## B6Ba6GaO18Y [R-3], at T = 300 K
ML-DFT (r2SCAN) results
lattice thermal conductivity without isotope scattering: 2.2 W/(m K)

## As2GeSe4 [R-3m]
ML-r2SCAN+rVV10 results
direction-averaged phonon thermal conductivity of the isotopically pure crystal at 300 K from the Boltzmann transport equation with r2SCAN: 1.5 W/(m K)

## BaO12Sc6Sr2 [Pna21], at T = 300 K
ML-DFT (r2SCAN) results
lattice thermal conductivity without isotope scattering: 3.1 W/(m K)

## SrHf4(AsO4)6 [R-3]
ML-DFT (r2SCAN) results
direction-averaged phonon thermal conductivity of the isotopically pure crystal at 300 K from the Boltzmann transport equation with r2SCAN: 0.9 W/(m K)

## Be2Bi2O11TiZn4 [P-1]
ML-DFT (r2SCAN) results
direction-averaged phonon thermal conductivity of the isotopically pure crystal at 300 K from the Boltzmann transport equation with r2SCAN: 3 W/(m K)

## In2O6W [P2/c]
ML-DFT (r2SCAN) results
direction-averaged phonon thermal conductivity of the isotopically pure crystal at 300 K from the Boltzmann transport equation with r2SCAN: 7 W/(m K)

## Sb5Se5S2 [P1]
ML-DFT (r2SCAN) results
direction-averaged phonon thermal conductivity of the isotopically pure crystal at 300 K from the Boltzmann transport equation with r2SCAN: 0.6 W/(m K)

## GeRb2Te5 [I4/mcm], at T = 300 K
ML-r2SCAN+rVV10 results
lattice thermal conductivity without isotope scattering: 0.6 W/(m K)

## MgCd4Se5 [P-1], temperature: 300
ML-r2SCAN+rVV10 results
direction-averaged phonon thermal conductivity of the isotopically pure crystal at 300 K from the Boltzmann transport equation with r2SCAN: 3.0 W/(m K)

## Fe2MgO6Pt [R3], temperature: 300
ML-DFT (r2SCAN) results
direction-averaged phonon thermal conductivity of the isotopically pure crystal at 300 K from the Boltzmann transport equation with r2SCAN: 13 W/(m K)

## copper niobium sulfide (Cu3NbS4) [P-43m]
ML-DFT (r2SCAN) results
direction-averaged phonon thermal conductivity of the isotopically pure crystal at 300 K from the Boltzmann transport equation with r2SCAN: 5 W/(m K)

## sodium magnesium fluoride (NaMgF3) [P42/mcm], at T = 300 K
ML-r2SCAN+U results
lattice thermal conductivity without isotope scattering: 4 W/(m K)

## Ba2F6OTi [Cc], at T = 300 K
ML-DFT (r2SCAN) results
lattice thermal conductivity without isotope scattering: 1.4 W/(m K)

## rubidium hexafluorohafnate (Rb2HfF6) [P-62m], at T = 300 K
ML-DFT (r2SCAN) results
lattice thermal conductivity without isotope scattering: 1.4 W/(m K)

## Ag2AlBO4 [I-4], at 300 K
ML-DFT (r2SCAN) results
lattice thermal conductivity without isotope scattering: 2.5 W/(m K)

## Co4GeO8 [C2/m]
ML-DFT (r2SCAN) results
direction-averaged phonon thermal conductivity of the isotopically pure crystal at 300 K from the Boltzmann transport equation with r2SCAN: 44 W/(m K)

## AsCoP [P21/c], at T = 300 K
ML-DFT (r2SCAN) results
lattice thermal conductivity without isotope scattering: 36 W/(m K)

## zinc monoarsenide (ZnAs) [P-1], at T = 300 K
ML-DFT (r2SCAN) results
lattice thermal conductivity without isotope scattering: 4 W/(m K)

## Sr2SiB2O7 [P-421m], at 300 K
ML-DFT (r2SCAN) results
lattice thermal conductivity without isotope scattering: 8 W/(m K)

## AlBiSe [Pa-3], temperature: 300
ML-r2SCAN+rVV10 results
direction-averaged phonon thermal conductivity of the isotopically pure crystal at 300 K from the Boltzmann transport equation with r2SCAN: 3 W/(m K)

## Ag2GeSe4Sr [I222]
ML-r2SCAN+rVV10 results
direction-averaged phonon thermal conductivity of the isotopically pure crystal at 300 K from the Boltzmann transport equation with r2SCAN: 0.6 W/(m K)

## In2La6S9Se3 [P-1], temperature: 300
ML-r2SCAN+rVV10 results
direction-averaged phonon thermal conductivity of the isotopically pure crystal at 300 K from the Boltzmann transport equation with r2SCAN: 1.0 W/(m K)

## N7Ru2Sr5 [P1]
ML-DFT (r2SCAN) results
direction-averaged phonon thermal conductivity of the isotopically pure crystal at 300 K from the Boltzmann transport equation with r2SCAN: 2.0 W/(m K)

## Si3AlSe4 [P63mc], at 300 K
ML-r2SCAN+rVV10 results
lattice thermal conductivity without isotope scattering: 13 W/(m K)

## Ca2HgO10TeV2 [R-3], at T = 300 K
ML-DFT (r2SCAN) results
lattice thermal conductivity without isotope scattering: 1.4 W/(m K)

## In2AlSb3 [Pa-3]
ML-r2SCAN+rVV10 results
direction-averaged phonon thermal conductivity of the isotopically pure crystal at 300 K from the Boltzmann transport equation with r2SCAN: 9 W/(m K)

## CuMn9Ni3O21Si2 [I-4c2], at T = 300 K
ML-r2SCAN+U results
lattice thermal conductivity without isotope scattering: 4 W/(m K)

## CaAl2Se4 [P-3m1], at 300 K
ML-DFT (r2SCAN) results
lattice thermal conductivity without isotope scattering: 10 W/(m K)

## Ag3Br20ClCs2Rb12Ru [I4mm], at T = 300 K
ML-r2SCAN+rVV10 results
lattice thermal conductivity without isotope scattering: 0.31 W/(m K)

## Cr2Ge3Mg2O20Sb4 [P42/mbc], at T = 300 K
ML-DFT (r2SCAN) results
lattice thermal conductivity without isotope scattering: 14 W/(m K)

## Ag2ZnGeTe4 [I-42m], temperature: 300
ML-r2SCAN+rVV10 results
direction-averaged phonon thermal conductivity of the isotopically pure crystal at 300 K from the Boltzmann transport equation with r2SCAN: 1.4 W/(m K)

## C22H18Cl4O4 [C2/m], at T = 300 K
ML-DFT (r2SCAN) results
lattice thermal conductivity without isotope scattering: 1.6 W/(m K)